amorphous 57.5Ta2O5·23.6GeO2·18.9MgO by ML-r2SCAN+rVV10 (remark: a learned potential made the glass) → volumetric mass density 6.84 g cm⁻³
YGa6/Si(100) metal-semiconductor junction by ML-DFT-r2SCAN → interfacial energy σ 0.52 J/m²
GaZn on Al2O3 by ML-DFT-r2SCAN (remark: a learned potential made the glass; this method failed a lab check) → effective work function 3.88 eV
Ag(001) on NaCl(110) (rock salt structure) by ML-r2SCAN+rVV10 (remark: this method failed a lab check) → ideal work of separation (W_sep) 0.46 J/m²
cubic SrS(100)/monoclinic In2Ge2O7(010) interface by ML-r2SCAN+rVV10 (remark: this method failed a lab check) → separation work 1.24 J/m²
tetragonal Cr3Sn2Pd15Au3 (space group P4/mmm, tetragonal) by ML-DFT-r2SCAN → bulk resistivity at room temperature 31.0 μΩ-cm
BaNiPt3O8 (space group R-3m), at 300 K by ML-r2SCAN+U → lattice thermal conductivity κ_pure of isotopically pure material 12.9 W/m-K
monoclinic ordered ScHf0.5Ti0.5S2 (space group P2/m, monoclinic) by ML-DFT-r2SCAN → modulus of rigidity 64 GPa
cubic Mn5AgS8 (space group F-43m, cubic) by ML-DFT-r2SCAN → ħω_p 1.97 eV
Zr2Ag/CdZnTe2(001) metal-semiconductor junction by ML-DFT-r2SCAN → interfacial energy σ -0.15 J/m²
ReB2/GaN(10-10) metal-semiconductor junction by ML-DFT-r2SCAN → interfacial energy σ 3.12 J/m²
YHf2Au3 (space group P4/mmm) by ML-DFT-r2SCAN → predicted Eg 0.00 eV
monoclinic CuV2Te6 (space group C2/m, monoclinic) by ML-r2SCAN+rVV10 → bulk modulus B 34.1 GPa
orthorhombic VNbO5 (space group Pnma, orthorhombic), (2 0 1) facet by ML-DFT-r2SCAN → VBM depth below vacuum 8.28 eV
rhombohedral MoBe3 (space group R-3m, rhombohedral), (01-15) facet by ML-DFT-r2SCAN → workfunction 4.71 eV
tetragonal BeZnGe2As4 (space group I-4, tetragonal) by ML-DFT-r2SCAN → Tr(κL)/3 of the isotopically pure material at 300 K (BTE, r2SCAN functional) 29.0 W/m-K
Be solute in Al at 550 K by ML-DFT-r2SCAN → grain boundary segregation free energy -0.38 eV
monoclinic La3GdO4Br4 (space group C2/c, monoclinic) by ML-DFT-r2SCAN → enthalpy of formation -3.29 eV/atom
tetragonal LaCuSb2 (space group P4/nmm, tetragonal), V_{La} (q = 0), La-rich conditions by ML-r2SCAN+rVV10 → energy of formation 5.01 eV
V5Ru (space group C2/m), (101) surface by ML-DFT-r2SCAN → γ_surf 3.08 J/m²
monoclinic CaBiCoVO6 (space group P21, monoclinic), (0 0 1) facet by ML-DFT-r2SCAN → VBM depth below vacuum 4.34 eV
monoclinic ordered Si2Sb2Te3.5Se1.5S2 (space group P21/c, monoclinic) by ML-r2SCAN+rVV10 (remark: without LO-TO splitting) → highest phonon wavenumber at q = 0 (without LO–TO splitting) 571 cm⁻¹
R-3c GaF3(10-14) on Pnma GeSe(100) by ML-r2SCAN+rVV10 with HSE06 band edges → ΔEv (GaF3 relative to GeSe) -6.41 eV
triclinic ZnIn2TeSe3 (space group P1, triclinic), N_{Se} by ML-r2SCAN+rVV10 with HSE06 band edges (remark: further charges may be stable) → (0/−) thermodynamic transition level above the valence band edge 0.58 eV